These calculated values have been blurred a little, so none is exact.

Approximate DFT (r2SCAN) unrelaxed work of separation for Au$_{3}$Ta deposited on HfSiO$_{4}$ (remark: a learned potential made the glass): 0.2 J/m².
The value we adopt for the approximate r2SCAN with HSE06 band edges electron barrier of the PdGa/SiGe(110) metal-semiconductor junction (remark: this method failed its lab check) is 0.7 eV.
Turning to a substitutional Si impurity (Al or Ga site) at the AlN/GaN(0001) interface (0.71×10¹⁴ per cm²), the approximate DFT (r2SCAN) segregation energy (from the interior of AlN) amounts to -0.21 eV.
System: interstitial Ge diffusion in β-Ga$_{2}$O$_{3}$ (net charge +4) (remark: In r2SCAN a form with the displaced host atom further from the guest, or the host further rearranged, lies up to 0.1 eV below the lowest compact form); functional: approximate hybrid DFT (HSE06); migration barrier (along [0 0 1]): 1.51 eV.
Within the approximate DFT (r2SCAN) approximation, the upper bound on the migration barrier (in all three dimensions) for interstitial Ru diffusion in monoclinic HfO$_{2}$ (singly positive, unpaired electrons: 1) takes the value about 3.25 eV.
For vacancy-mediated S diffusion on the N sublattice in orthorhombic Si$_{2}$N$_{2}$O (doubly positive) (remark: At the highest saddle the closed shell isn't the lowest electronic state), we find the approximate hybrid DFT (HSE06) migration barrier (along [0 0 1]) to be about 4.85 eV.
What does approximate hybrid DFT (HSE06) give for the segregation energy (from the interior of Si) of Zn in place of Si at the interface of GaP on Si(001) (1.69×10¹⁴ per cm²)? about -0.91 eV.
Note that the approximate hybrid DFT (HSE06) top of the highest hop in which the guest moves for vacancy-mediated Be diffusion on the Ga sublattice in β-Ga$_{2}$O$_{3}$ (net charge -4) (remark: The guest and the vacancy have formal charges of one sign, so they may repel, and be kept together only by the definition) is about 1.99 eV.
Checked the approximate hybrid DFT (HSE06) metastable transition level below conduction band (+7/+6) for N replacing O in HfZrO$_{4}$ (No. 7, an ordered alloy) (remark: the host may rearrange around N_O(+7); N_O(+7) may not be converged) and got about 4.58 eV.
Approximate DFT (r2SCAN) partition energy (inside In0.5Al0.5As less inside In0.5Ga0.5As) for Fe substituting for Al, Ga or In at the In$_{0.5}$Al$_{0.5}$As/In$_{0.5}$Ga$_{0.5}$As(001) interface (1.44×10¹⁴ per cm²): 0.09 eV.
Question: For the Ge/Si$_{0.25}$Ge$_{0.75}$(001) heterojunction with an interfacial Ge or Si atom replaced by In (0.79×10¹⁴ per cm²) (remark: the alloy is an ordered stand-in), what is the segregation energy (from the interior of Si0.25Ge0.75) in approximate DFT (r2SCAN)? Answer: -0.08 eV.
For a system consisting of a Σ11(113) iridium boundary with its compressed lattice site occupied by Si solute, the approximate HSE06 (Ansatz, on a learned potential's structure, mesh ang: 24) segregation energy per defect is -0.3 eV.
The value we adopt for the approximate DFT (r2SCAN) migration barrier (in all three dimensions) of vacancy-mediated F diffusion on the O sublattice in bixbyite In$_{2}$O$_{3}$ (singly positive) (remark: r2SCAN's barrier changed by -0.48 eV from the smaller supercell to the larger, so it may not be converged in the cell's size; The final single points moved r2SCAN's barrier by +0.17 eV, so it depends on the k-points, or on which electronic state a run finds; At the lowest form or the saddle a carrier is only weakly bound, and spreads over much of the supercell) is 1.34 eV.
Modelling carbon occupying the germanium site at the interface of GaAs grown on (001)-oriented germanium (1.55×10¹⁴ per cm²) with approximate hybrid DFT (HSE06), one finds that the segregation energy (from the interior of Ge) is -0.33 eV.
Within the approximate hybrid DFT (HSE06) approximation, the binding energy (positive if they attract) (between neutral defects) for an interstitial H atom complexed with an interstitial H atom in zinc-blende InP takes the value about 1.8 eV.
